## WTc2Ge in Fm-3m, (100) surface
ML-r²SCAN results
surface formation energy: 2.70 J m-2